Surrogate-model predictions

P6₃/mmc Ti₂AlC(0001)/Fm3̄m thorium dioxide (111) junction by surrogate r2SCAN+rVV10 (remark: this method failed a lab check: work of separation) -> work of separation 1.96 J/m²
Fm3̄m Co₂MnSi(110)/P2₁/m Ta₂Se₃(101̄) junction by surrogate r2SCAN+rVV10 -> work of separation 1.28 J/m²
I4/mmm TiGa3(112) on Pm-3m TmIn3(100) by surrogate r2SCAN+rVV10 -> work of separation 1.97 J/m²
Pna2₁ zinc germanium nitride (100)/Pmc2₁ AlInN₂(010) [wurtzite (10-10)] junction by surrogate r2SCAN+rVV10 -> work of separation 3.61 J/m²
P6/mmm titanium diboride (101̄2)/Pm3̄m Pd₃Sn(100) junction by surrogate r2SCAN+rVV10 -> work of separation 4.18 J/m²
Pm3̄m CuAu₃(110)/Pm3̄m Mg₃NF₃(100) junction by surrogate r2SCAN+rVV10 (remark: this method failed a lab check: work of separation) -> work of separation 1.28 J/m²
Fm3̄m Co₂MnAl(110)/R3̄m sodium bifluoride (011̄2) junction by surrogate r2SCAN+rVV10 (remark: this method failed a lab check: work of separation) -> work of separation 0.49 J/m²
Fm3̄m palladium(100)/F4̄3m ScNiSb(110) junction by surrogate r2SCAN+rVV10 (remark: this method failed a lab check: work of separation) -> work of separation 3.38 J/m²
P63/mmc Lu(10-11) on P21/m TaSe3(001) by surrogate r2SCAN+rVV10 -> work of separation 2.83 J/m²
Im3̄m sodium(111)/Fm3̄m sodium bromide (100) junction by surrogate r2SCAN+rVV10 (remark: this method failed a lab check: work of separation) -> work of separation 0.21 J/m²
Pm-3m SmRh(100) on I4/mcm CuAl2(110) by surrogate r2SCAN+rVV10 -> work of separation 4.2 J/m²
P63/mmc Re(10-10) on R-3m TlBiTe2(0001) by surrogate r2SCAN+rVV10 (remark: this method failed a lab check: work of separation) -> work of separation 1.18 J/m²
I4/mcm pentaniobium trisilicide (110)/Pm3̄m Ca₃BiN(100) junction by surrogate r2SCAN+rVV10 (remark: this method failed a lab check: work of separation) -> work of separation 1.75 J/m²
I4/mcm TiSb2(101) on Fm-3m CaF2(111) by surrogate r2SCAN+rVV10 (remark: this method failed a lab check: work of separation) -> work of separation 0.68 J/m²
zirconium nitride (110) covered by vanadium(110) by surrogate r2SCAN+rVV10 (remark: this method has passed no lab check, and failed one on pairs that react) -> work of separation 4.22 J/m²
P6₃/mmc cobalt(101̄1)/P3̄m1 magnesium bromide (0001) junction by surrogate r2SCAN+rVV10 (remark: this method failed a lab check: work of separation) -> work of separation 0.24 J/m²
I4/mcm W2B(001) on Cmc21 Bi2GeO5(100) by surrogate r2SCAN+rVV10 (remark: this method failed a lab check: work of separation) -> work of separation 3.73 J/m²
Pm3̄m TiRu(110)/P6₃/mmc boron nitride (0001) junction by surrogate r2SCAN+rVV10 (remark: this method failed a lab check: work of separation) -> work of separation 1.12 J/m²
lanthanum gallate (100) covered by tantalum(110) by surrogate r2SCAN+rVV10 (remark: this method failed a lab check: a work of adhesion's change between two substrates) -> work of separation 2.9 J/m²
Pm3̄m LiTl(110)/I4̄3d thorium(IV) phosphide (110) junction by surrogate r2SCAN+rVV10 (remark: this method failed a lab check: work of separation) -> work of separation 1.17 J/m²
R3̄m nickel chloride (0001)/P4₂/mmc platinum(II) sulfide (101) junction by surrogate r2SCAN+rVV10 -> work of separation 0.24 J/m²
P6₃/mmc erbium(0001)/P3̄m1 hafnium disulfide (0001) junction by surrogate r2SCAN+rVV10 (remark: this method failed a lab check: work of separation) -> work of separation 2.62 J/m²
R3̄m KYS₂(101̄4)/Fm3̄m sodium bromide (100) junction by surrogate r2SCAN+rVV10 -> work of separation 0.63 J/m²
Pm3̄m polonium(100)/Fm3̄m protactinium nitride (100) junction by surrogate r2SCAN+rVV10 -> work of separation 1.64 J/m²